Machine-learning estimates, not calculations

Compound, System, Theory, Remark, Result
alpha-Al2O3, Re substituting for Al and the C-on-Al substitution side by side, ML-estimated HSE06, shallow levels aren't counted, transition level above valence band (+5/+4) 0.43 eV
α-quartz SiO2, Ba on the Si site next to a F_i interstitial, ML-estimated HSE06, shallow levels aren't counted, ε(-1/-2) referenced to the valence band edge 3.87 eV